Machine-learning estimates, not calculations

zinc-blende InP, Si_In-Fe_i pair by estimated HSE06 => binding energy (positive if they attract) (Si_In(+1) + Fe_i(0) → Si_In–Fe_i(+1)) 0.11 eV
monoclinic ZrO2, In_Zr substitution beside Ga in place of one Zr atom by surrogate HSE06 => binding energy (positive if they attract) (Fermi level at mid-gap) -0.02 eV
diamond cubic Si, extra, interstitial F atom beside a Cu atom at an interstitial site by ML-predicted HSE06 => binding energy associated with Cu_i(+1) + F_i(-1) → Cu_i–F_i(0) 0.86 eV
4H-SiC [P63mc], Si_C-Y_C pair by estimated HSE06 => charge-conserving binding energy for Si_C(0) + Y_C(+3) → Si_C–Y_C(+3) 0.89 eV
o-HfO2 [Pca21], Cu-on-Hf substitution with the W-on-Hf substitution as its nearest neighbour by ML-HSE06 => binding energy for Cu_Hf(0) + W_Hf(+2) → Cu_Hf–W_Hf(+2) 0.48 eV
tetragonal rutile SnO2, complex of chlorine in place of one oxygen atom and a nitrogen atom occupying an oxygen site by estimated HSE06 => association energy for Cl_O(+1) + N_O(+5) → Cl_O–N_O(+6) -1.13 eV
bulk 2H-MoS2, 1NN complex of Nb substituting for Mo with substitutional Ni on the Mo site by ML-HSE06 => binding energy (positive if they attract) (Nb_Mo(-1) + Ni_Mo(-1) → Nb_Mo–Ni_Mo(-2)) -0.42 eV
diamond-cubic Ge [Fd-3m], Ga on the Ge sublattice paired with a single O interstitial at nearest-neighbour distance by ML-HSE06 => binding energy of the -1 complex 0.12 eV
bromellite (BeO), Ag-on-Be substitution immediately neighbouring the N-on-O substitution by ML-HSE06 => binding energy (positive if they attract) (Ag_Be(+1) + N_O(+2) → Ag_Be–N_O(+3)) 1.69 eV
bulk hexagonal BN, single Li interstitial in the first coordination shell of the Fe_i defect by surrogate HSE06 => energy gain upon Fe_i(+1) + Li_i(+1) → Fe_i–Li_i(+2) -0.9 eV
rhombohedral LaAlO3, Ca_La-Sc_Al pair by ML-predicted HSE06 => stabilization energy of the pair in Ca_La(-1) + Sc_Al(0) → Ca_La–Sc_Al(-1) 0.08 eV
zinc-blende BAs, complex of a Lu atom occupying a B site and an extra, interstitial Cu atom by ML-HSE06 => neutral complex dissociation energy 0.37 eV
zinc-blende GaAs, Sn_Ga-Ta_Ga pair by ML-HSE06 => charge-conserving binding energy for Sn_Ga(+1) + Ta_Ga(+2) → Sn_Ga–Ta_Ga(+3) -0.56 eV
quartz-type GeO2, Ca_Ge-V_Ge complex by ML-HSE06 => binding energy with pair and constituents neutral 3.5 eV
wurtzite AlN, nearest-neighbour configuration of one Mg atom in place of a host Al atom and one Li atom in an interstitial position by estimated HSE06 => binding energy at E_F = mid-gap 0.81 eV
β-Ga2O3, nearest-neighbour configuration of a vacant Ga site and an extra O atom between lattice sites by ML-HSE06 => neutral binding energy 2.35 eV
low quartz (SiO2), nearest-neighbor pair of Nb substituting for Si and Ga at a Si site by estimated HSE06 => pair binding energy (Ga_Si(-1) + Nb_Si(-1) → Ga_Si–Nb_Si(-2)) -0.74 eV
wurtzite GaN [P63mc, hexagonal], interstitial K paired with interstitial vanadium by ML-predicted HSE06 => binding energy (positive if they attract) (Fermi level at the conduction band's bottom) 0.44 eV
θ-Al2O3, nearest-neighbor pair of a vacant aluminum site and a W_Al substitution by estimated HSE06 => E_B (neutral) 7.62 eV
diamond (C), substitutional Al atom adjacent to the vanadium interstitial by ML-HSE06 => Eb (EF at the CBM, energy released on pairing) 0.64 eV
tetragonal SrTiO3, Cu_i defect in the first coordination shell of Fe substituting for Ti by ML-HSE06 => binding energy of the -1 complex 0.36 eV
wurtzite ZnO, 1NN complex of the Co_i defect with a single K interstitial by ML-estimated HSE06 => fixed-charge binding energy (q = +2) -0.38 eV
InGaZnO4 [P2/m], single Mn atom replacing Zn immediately neighbouring Se occupying one O site, an ordered alloy by estimated HSE06 => binding energy (positive if they attract) (Fermi level at the valence band's top) -1.09 eV
bulk 2H-WSe2, complex of a single Ta atom replacing W and Be occupying one W site at nearest-neighbour separation by ML-predicted HSE06 => binding energy, neutral complex from neutral partners 0.59 eV